Surrogate-model predictions

compound, symmetry, case, method, remark, result
alpha-GaN, -, Al on Ga's site next to Nb on Ga's site, surrogate HSE06, -, binding energy for Al_Ga(0) + Nb_Ga(+1) → Al_Ga–Nb_Ga(+1) 0.03 eV
zinc-blende BAs, -, Cu_int(0), surrogate r2SCAN, -, energy barrier for diffusion (excluding formation) 1.07 eV
diamond-cubic Ge, -, one S atom in place of a host Ge atom with an interstitial N atom as its nearest neighbour, ML-HSE06, shallow levels aren't counted, energy of the +1/0 transition above the valence band top 0.54 eV
wurtzite AlN, -, Sn on the Al site next to a K_i interstitial, estimated HSE06, -, binding energy of the pair in charge state -2 1.15 eV
"crystalline InGaZnO4, with Ga and Zn ordered in rows", -, Mg on the Zn sublattice immediately neighbouring Ge occupying one Ga site, estimated HSE06, -, complex binding energy with E_F at mid-gap 0 eV
low quartz (SiO2), -, 1NN complex of a single F atom replacing O with the As_O substitutional defect, surrogate HSE06, -, binding energy of the neutral pair 4.18 eV
silicon, -, In on Si's site next to Zn on Si's site, estimated HSE06, shallow levels aren't counted, E(+1/0) − E_VBM 0.01 eV
β-Ga2O3, -, Al in place of one Ga atom paired with a Na atom occupying a Ga site, ML-predicted HSE06, -, association energy for Al_Ga(0) + Na_Ga(-2) → Al_Ga–Na_Ga(-2) 0.03 eV
HfO2, Pca21, silicon on the oxygen site beside scandium on the hafnium site, surrogate HSE06, shallow levels aren't counted, location of ε(+1/-1) above the valence band edge 3.26 eV
monoclinic ZrO2, P21/c, substitutional Ba on the Zr sublattice next to a W_Zr substitution, estimated HSE06, -, binding energy (positive if they attract) (Ba_Zr(-2) + W_Zr(+1) → Ba_Zr–W_Zr(-1)) 0.7 eV
zinc-blende CdTe, -, Sn_Cd + V_Cd complex in charge state 0, ML-r2SCAN, -, long-range migration barrier 1.45 eV
zinc-blende GaAs, F-43m, extra C atom between lattice sites and one H atom in an interstitial position side by side, ML-predicted HSE06, -, "complex binding energy, C_i(-1) + H_i(+1) → C_i–H_i(0) 1.87 eV"
θ-Al2O3, C2/m, complex of W replacing an Al atom and W in place of one Al atom, estimated HSE06, shallow levels aren't counted, +2/+1 transition level relative to the CBM (downward) 2.8 eV
rhombohedral LaAlO3, -, interstitial Cl atom with the W-on-La substitution as its nearest neighbour, ML-predicted HSE06, -, binding energy (positive if they attract) (W_La(+1) + Cl_i(-1) → W_La–Cl_i(0)) 1.3 eV
diamond, -, F-on-C substitution as a nearest neighbour of substitutional Mg on the C site, ML-estimated HSE06, shallow levels aren't counted, 0/-1 charge-state transition energy above the VBM 2.03 eV
bixbyite In2O3, -, Sn occupying one In site and one In atom in an interstitial position side by side, estimated HSE06, -, pair binding energy at total charge +4 -1.13 eV